{"compound": "Mg₂W₈Se₁₂S₁₅", "space_group": "No. 2", "system": "(001) face", "method": "ML-r2SCAN+rVV10", "ionization potential [eV]": 5.30}
{"compound": "NaAuBr₄O₁₂", "space_group": "No. 2", "system": "(100) face", "method": "ML-r2SCAN", "ionization potential [eV]": 7.90}
{"compound": "SrGe₂O₅", "space_group": "No. 55", "system": "(111) face", "method": "ML-r2SCAN", "ionization potential [eV]": 6.35}
{"compound": "Eu2O3", "space_group": "Pccn", "system": "(110) surface", "method": "ML-r2SCAN", "ionization potential [eV]": 4.43}
{"compound": "gallium sesquioxide", "space_group": "No. 114", "system": "(001) face", "method": "ML-r2SCAN+rVV10", "ionization potential [eV]": 7.81}
{"compound": "Na₂TlInF₆", "space_group": "No. 146", "system": "(0001) face", "method": "ML-r2SCAN", "ionization potential [eV]": 6.42}
{"compound": "K2Pb3Br8", "space_group": "R-3m", "system": "(01-18) surface", "method": "ML-r2SCAN+rVV10", "ionization potential [eV]": 6.46}
{"compound": "LaHIBr", "space_group": "No. 160", "system": "(011̄5) face", "method": "ML-r2SCAN+rVV10", "ionization potential [eV]": 6.18}